compound  symmetry  theory  remark  result
amorphous Zr61Al39 oxynitride with 43% N  -  ML-r²SCAN+rVV10  a learned potential made the glass  average bond distance 2.060 Å
barium selenide (BaSe3)  P-421m, No. 113  ML-r²SCAN+rVV10  -  vibrational Helmholtz free energy at 600 K -216 meV per atom